Formula	Space group	Method	Estimated band gap [eV]
Ge2TeO6	P-31m, trigonal	ML-HSE06	2.98
Hf3Pb7Se20	P1, triclinic	ML-HSE06	0.80
BiAlCdTe	Pca21, orthorhombic	ML-HSE06	1.00
AlZnGeN3	Cmc21, orthorhombic	ML-HSE06	3.68
Ru7H5FeCl2O2	P-1, triclinic	ML-HSE06	0.00
RbScF4	Pnma	ML-HSE06	8.75
Na2MgPtTi2O8	P43212	ML-HSE06	3.95
LaSb3O14P2	R-3m, rhombohedral	ML-DD-RSH-CAM with spin-orbit coupling	6.80
Sr2MgCrO4F4	Pmma, orthorhombic	ML-HSE06	3.32
Y2WO6	P321	ML-HSE06	4.81
CdIn4Se9	Amm2	ML-DD-r2SCANH with spin-orbit coupling	1.64
TiNa2Rb2O4	I-42m, tetragonal	ML-HSE06	5.08